Surrogate-model predictions for materials that may not exist (not simulated directly)

Calculations on the K-Pt-Sn compound KPtSn (space group Pnma) with ML-r2SCAN+rVV10, from the Fermi surface yield an average Drude plasma frequency of 3.70 eV.

Calculations on the Au-Zn-Bi compound AuZnBi (space group Cmcm) with ML-r2SCAN+rVV10, from the Fermi surface yield an average Drude plasma frequency of 6.06 eV.

With ML-r2SCAN meta-GGA, we obtain for the Mg-Ir-Zn compound Mg₃IrZn₂ (space group P-3m1) a free-carrier plasma frequency of 5.98 eV.

Calculations on Mg5Nb5Ni10Ge6Au4 (space group P1) with ML-r2SCAN meta-GGA yield a free-carrier plasma frequency of 1.67 eV.

Calculations on BPd₂₇S₇ (space group Pca2₁) with ML-r2SCAN, from the Fermi surface yield an average Drude plasma frequency of 2.00 eV.

Calculations on In3Se (space group Pm-3m) with ML-r2SCAN, from the Fermi surface yield an average Drude plasma frequency of 6.23 eV.

Calculations on niobium chromium boride (Nb₄CrB) (space group I422) with ML-r2SCAN meta-GGA yield a free-carrier plasma frequency of 2.85 eV.

Calculations on CaScAlGe₃Pd₂ (space group P4₂mc) with ML-r2SCAN meta-GGA yield a free-carrier plasma frequency of 4.23 eV.

Calculations on Cu4AgGe (space group F-43m) with ML-r2SCAN meta-GGA yield a free-carrier plasma frequency of 6.34 eV.

Calculations on the Pr-Cu-Al compound PrCu₄Al (space group P-62m) with ML-r2SCAN meta-GGA yield a free-carrier plasma frequency of 4.26 eV.

With ML-r2SCAN+rVV10, we obtain for titanium molybdenum carbide (TiMo₂C₂) (space group C2/c) a free-carrier plasma frequency of 3.91 eV.

Calculations on the Pd-Pt-Ga compound Pd₉PtGa₂ (space group P4/mmm) with ML-r2SCAN meta-GGA yield a free-carrier plasma frequency of 3.67 eV.